Estimates for ideal, clean interfaces

{"formula": "monoclinic Ni₃Sn₄ (100)/orthorhombic CrB (021)", "xc": "ML-estimated r²SCAN+rVV10", "ideal work of separation (W_sep) [J m⁻²]": 3.47}